{"formula": "interface between Re(0001) and Bi₂O₃(−101)", "xc": "ML-r²SCAN+rVV10 with HSE06 band edges", "Schottky barrier height for electrons [eV]": 1.32}
{"formula": "NiAl(110) on KTaO3(110) (cubic perovskite structure)", "xc": "ML-r²SCAN+rVV10 with HSE06 band edges", "Schottky barrier height for electrons [eV]": -0.42}
{"formula": "interface between Mo(110) and tetragonal zirconia-structured ZrO₂(101)", "xc": "ML-r²SCAN+rVV10 with HSE06 band edges", "Schottky barrier height for electrons [eV]": 1.53}
{"formula": "interface between Sc(0001) and Ta₂O₅(100)", "xc": "ML-r²SCAN+rVV10 with HSE06 band edges", "Schottky barrier height for electrons [eV]": 0.64}
{"formula": "interface between Ir(111) and BeAl₂O₄(100)", "xc": "ML-r²SCAN+rVV10 with HSE06 band edges", "Schottky barrier height for electrons [eV]": 5.73}
{"formula": "interface between Cu(001) and brookite-structured TiO₂(110)", "xc": "ML-r²SCAN+rVV10 with HSE06 band edges", "Schottky barrier height for electrons [eV]": 0.39}
{"formula": "interface between Ag(111) and NaF(001)", "xc": "ML-r²SCAN+rVV10 with HSE06 band edges", "Schottky barrier height for electrons [eV]": 4.25}
{"formula": "interface between Mo(110) and Mg-terminated KMgF₃(001)", "xc": "ML-r²SCAN+rVV10 with HSE06 band edges", "Schottky barrier height for electrons [eV]": 4.05}
{"formula": "Al3Sc(111) on HfO2(111) (baddeleyite structure)", "xc": "ML-r²SCAN+rVV10 with HSE06 band edges", "Schottky barrier height for electrons [eV]": 1.39}
{"formula": "NiAl(110) on BaWO4(101) (scheelite structure)", "xc": "ML-r²SCAN+rVV10 with HSE06 band edges", "Schottky barrier height for electrons [eV]": 2.23}
{"formula": "Cu3Au(111) on Nb2O5(110) (B-type pentoxide structure)", "xc": "ML-r²SCAN+rVV10 with HSE06 band edges", "Schottky barrier height for electrons [eV]": 1.23}
{"formula": "interface between Pd(111) and Ca-terminated CaSnO₃(010)", "xc": "ML-r²SCAN+rVV10 with HSE06 band edges", "Schottky barrier height for electrons [eV]": 1.22}
{"formula": "interface between Ag(001) and KMgF₃(110)", "xc": "ML-r²SCAN+rVV10 with HSE06 band edges", "Schottky barrier height for electrons [eV]": 3.33}
{"formula": "interface between Cu(111) and anatase-structured TiO₂(101)", "xc": "ML-r²SCAN+rVV10 with HSE06 band edges", "Schottky barrier height for electrons [eV]": 0.15}
{"formula": "interface between Pd(001) and tetragonal zirconia-structured HfO₂(001)", "xc": "ML-r²SCAN+rVV10 with HSE06 band edges", "Schottky barrier height for electrons [eV]": 2.34}
{"formula": "Ta(110) on ZnGa2O4(001) (spinel structure)", "xc": "ML-r²SCAN+rVV10 with HSE06 band edges", "Schottky barrier height for electrons [eV]": 0.31}